Estimates from a network trained on simulations for materials that may not exist (not calculations).

Compound  Space group  Theory  Result
molybdenum tetrasulfide  No. 3  ML-r2SCAN  estimated direct band gap 1.5 eV
YAlSi2  P21/m  ML-r2SCAN  imaginary dielectric function ε2 (interband only) at 1 eV 32